Machine-learning estimates, not calculations

[ML-estimated r²SCAN+rVV10] orthorhombic Cr3C2(101)/cubic KZnF3(110) stack (remark: this method failed a lab check: work of separation): work of separation W_sep = 0.9 J m⁻²
[ML-estimated r²SCAN+rVV10] cubic PtAl(110)/rhombohedral GeTe(11-20) stack (remark: this method failed a lab check: work of separation): work of separation W_sep = 1.67 J m⁻²
[ML-estimated r²SCAN+rVV10] hexagonal TaB2(0001)/ilmenite-type CaSnO3(01-12) stack (remark: this method failed a lab check: work of separation): work of separation W_sep = 2.65 J m⁻²
[ML-estimated r²SCAN+rVV10] hexagonal NbN(10-12)/monoclinic HfTe3(001) stack: work of separation W_sep = 1.95 J m⁻²
[ML-estimated r²SCAN+rVV10] I4/m Hf5Te4(100) on Pnma SrRuO3(100): work of separation W_sep = 1.99 J m⁻²
[ML-estimated r²SCAN+rVV10] Pm-3m SmRh(110) on Pm-3m Sc3InN(110): work of separation W_sep = 2.55 J m⁻²
[ML-estimated r²SCAN+rVV10] body-centered cubic W(110)/cubic LaH2(110) stack: work of separation W_sep = 1.91 J m⁻²
[ML-estimated r²SCAN+rVV10] tetragonal AgYTe2(101)/rhombohedral KTbS2(0001) stack: work of separation W_sep = 0.38 J m⁻²
[ML-estimated r²SCAN+rVV10] trigonal Co2AlSi2(0001)/cubic AuZn(111) stack: work of separation W_sep = 2.28 J m⁻²
[ML-estimated r²SCAN+rVV10] Pnnm CuSe2(010) on Pnma Cr3C2(001): work of separation W_sep = 2.86 J m⁻²
[ML-estimated r²SCAN+rVV10] hexagonal HfB2(0001)/1T-PtTe2(0001) stack: work of separation W_sep = 2.42 J m⁻²
[ML-estimated r²SCAN+rVV10] Pm-3m SmRh(110) on P3221 SiO2(01-11) (remark: this method failed a lab check: work of separation): work of separation W_sep = 2.49 J m⁻²
[ML-estimated r²SCAN+rVV10] hexagonal Ti2AlC(0001)/cubic ThN(100) stack: work of separation W_sep = 2.38 J m⁻²
[ML-estimated r²SCAN+rVV10] CsCl-type PrMg(110)/hexagonal Ti2InN(10-10) stack: work of separation W_sep = 1.68 J m⁻²
[ML-estimated r²SCAN+rVV10] Pnma ZrGe(010) on Fm-3m Cu(100): work of separation W_sep = 2.72 J m⁻²
[ML-estimated r²SCAN+rVV10] hexagonal Zr(10-11)/orthorhombic Mg2SiO4(100) stack (remark: this method failed a lab check: work of separation): work of separation W_sep = 1.42 J m⁻²
[ML-estimated r²SCAN+rVV10] cubic CoGa(110)/orthorhombic CaSnO3(001) stack (remark: this method failed a lab check: work of separation): work of separation W_sep = 1.57 J m⁻²
[ML-estimated r²SCAN+rVV10] hexagonal Y5Ge3(0001)/face-centered cubic Au(100) stack: work of separation W_sep = 3.45 J m⁻²
[ML-estimated r²SCAN+rVV10] cubic SrTl(111)/cubic VN(100) stack: work of separation W_sep = 1.11 J m⁻²
[ML-estimated r²SCAN+rVV10] hexagonal Zr5Al3C(10-10)/orthorhombic perovskite KNbO3(010) stack (remark: this method failed a lab check: work of separation): work of separation W_sep = 1.77 J m⁻²
[ML-estimated r²SCAN+rVV10] orthorhombic SrCaSi(001)/trigonal Hf2N2S(0001) stack: work of separation W_sep = 1.14 J m⁻²
[ML-estimated r²SCAN+rVV10] Os(0001) coating on B-ended W2B(001) (CuAl2 type) (remark: this method has passed no lab check, and failed one on pairs that react): work of separation W_sep = 4.92 J m⁻²
[ML-estimated r²SCAN+rVV10] cubic V3Ge(111)/cubic ZrIr3(111) stack: work of separation W_sep = 4.67 J m⁻²
[ML-estimated r²SCAN+rVV10] orthorhombic RuB2(110)/body-centered cubic Nb(110) stack: work of separation W_sep = 4.99 J m⁻²